ML-r2SCAN with HSE06's shift gives glassy Hf0.76Si0.11Zr0.08Ti0.05O2 (remark: a learned potential made the glass; this method failed a lab check) a predicted Tauc band gap of 4.6 eV.

ML-r2SCAN with HSE06's shift gives glassy Ge0.32Sb0.04Te0.29Se0.35 (remark: a learned potential made the glass; this method failed a lab check) a predicted Tauc band gap of 0.9 eV.

ML-r2SCAN with HSE06's shift predicts that glassy In0.17Ge0.21P0.38Se0.24 (remark: a learned potential made the glass; this method failed a lab check) has a predicted Tauc band gap of 1.0 eV.

ML-r2SCAN with HSE06's shift predicts that glassy Si0.69Ba0.24Al0.07O1.725 (remark: a learned potential made the glass; this method failed a lab check) has a predicted Tauc band gap of 6.3 eV.